Crystal  Symmetry  Theory  Energy distance from the lowest conduction band to the next [eV]
Sb8AsH2N7F14  Amm2  ML-r²SCAN+rVV10  0.32